Values estimated by a neural network for real and hypothetical materials (not simulated directly).

KGaO(PO4) (C2/c, no. 15) by ML-r2SCAN+U (remark: without LO-TO splitting) -> top optical phonon 1148 cm-1
Nb2Te2S2O13 (I-4, no. 82) by ML-r2SCAN (remark: without LO-TO splitting) -> top optical phonon 1146 cm-1
ordered BeSe0.75S0.25 (Pmn21, no. 31) by ML-r2SCAN+rVV10 (remark: without LO-TO splitting) -> top optical phonon 635 cm-1
Mg2RhBiO8 (Cmmm, no. 65) by ML-r2SCAN (remark: without LO-TO splitting) -> top optical phonon 733 cm-1
LiMgAlSe3 (P21, no. 4) by ML-r2SCAN (remark: without LO-TO splitting) -> top optical phonon 403 cm-1
CuGaSiSe4 (I-4, no. 82) by ML-r2SCAN+rVV10 (remark: without LO-TO splitting) -> top optical phonon 419 cm-1
Li4Sb2O7 (P-1) by ML-r2SCAN (remark: without LO-TO splitting) -> top optical phonon 771 cm-1
YFeF6 (R-3) by ML-r2SCAN+U (remark: without LO-TO splitting) -> top optical phonon 604 cm-1
Ni4BeW10O25 (Ccc2, no. 37) by ML-r2SCAN (remark: without LO-TO splitting) -> top optical phonon 870 cm-1
ordered AlSe0.75S0.25 (P-1, no. 2) by ML-r2SCAN (remark: without LO-TO splitting) -> top optical phonon 483 cm-1
NbSbO4 (Cm, no. 8) by ML-r2SCAN (remark: without LO-TO splitting) -> top optical phonon 888 cm-1
strontium tungsten oxide (SrWO4) (P6422, no. 181) by ML-r2SCANh (remark: without LO-TO splitting) -> top optical phonon 964 cm-1
Na2ZrTe2Se (C2/m) by ML-r2SCAN+rVV10 (remark: without LO-TO splitting) -> top optical phonon 222 cm-1
NaLiAs2H4O6 (P4) by ML-r2SCAN (remark: without LO-TO splitting) -> top optical phonon 3096 cm-1
ULu3O10 (P1, no. 1) by ML-r2SCAN+U (remark: without LO-TO splitting) -> top optical phonon 1031 cm-1
Li6La2Ga2W6O25 (P1, no. 1) by ML-r2SCAN (remark: without LO-TO splitting) -> top optical phonon 918 cm-1
GeSi2P4 (I-42m, no. 121) by ML-r2SCAN+rVV10 (remark: without LO-TO splitting) -> top optical phonon 495 cm-1
radium oxide (RaO) (Fm-3m, no. 225) by ML-r2SCANh (remark: without LO-TO splitting) -> top optical phonon 135 cm-1
Rb3CeU2S6 (C2/m, no. 12) by ML-r2SCAN+rVV10 (remark: without LO-TO splitting) -> top optical phonon 268 cm-1
sodium tellurate(IV) (Na2TeO3) (P21/c, no. 14) by ML-HSE06 (remark: without LO-TO splitting) -> top optical phonon 752 cm-1
Ba2La2O5 (P21/c, no. 14) by ML-r2SCAN (remark: without LO-TO splitting) -> top optical phonon 533 cm-1
Sn3Ir2Se3 (R-3, no. 148) by ML-r2SCAN+rVV10 (remark: without LO-TO splitting) -> top optical phonon 247 cm-1
Tl2NaPSe4 (C2/c) by ML-r2SCAN (remark: without LO-TO splitting) -> top optical phonon 407 cm-1
gold monosulfide (AuS) (Cmme, no. 67) by ML-r2SCAN+rVV10 (remark: without LO-TO splitting) -> top optical phonon 392 cm-1
SmGaS3 (Pna21, no. 33) by ML-r2SCAN (remark: without LO-TO splitting) -> top optical phonon 399 cm-1
KAcTe2 (R-3m, no. 166) by ML-r2SCAN+rVV10 (remark: without LO-TO splitting) -> top optical phonon 130 cm-1
Ca2NiO2 (C2/c, no. 15) by ML-r2SCAN+U (remark: without LO-TO splitting) -> top optical phonon 564 cm-1
Lu3Cr3TeSe2O18 (C2/c, no. 15) by ML-r2SCAN (remark: without LO-TO splitting) -> top optical phonon 803 cm-1
K2MgSiTe2Se2 (Fmm2) by ML-r2SCANh (remark: without LO-TO splitting) -> top optical phonon 409 cm-1
KRb7O8 (Pm-3) by ML-r2SCAN+rVV10 (remark: without LO-TO splitting) -> top optical phonon 793 cm-1
MgAg8Pd12Pt6 (R-3m, no. 166) by ML-r2SCAN (remark: without LO-TO splitting) -> top optical phonon 233 cm-1
Mg3Si3Sn3Te3O22 (P42nm, no. 102) by ML-r2SCAN (remark: without LO-TO splitting) -> top optical phonon 939 cm-1